Estimates, from a fitted model

Lab notebook, p. 12: GdPW3O13, ML-estimated elastic constant C44 = 31.7 gigapascals